Properties predicted by machine learning.

With ML-r2SCAN+rVV10, we obtain for C10H14CoIS2 in C2/m an electron effective mass of 7.6 m_0.
Calculations on a (201)-oriented surface of InCrSe₃ in Pnma with an ML model of the study of adsorption in HSE06+D4 (starting from r2SCAN's structures) yield a HSE06-D4 adsorption energy of CO of -0.63 eV.
With ML-DFT-r2SCAN, we obtain for Mg₂Rh₅B₂P in P4/mbm a Drude plasma frequency of 3.70 eV.
Calculations on melt-quenched amorphous Si₁₇Sb₃₄Se₄₉ with ML-r2SCAN+rVV10 (remark: a learned potential made the glass) yield a formation energy of -0.21 eV atom⁻¹.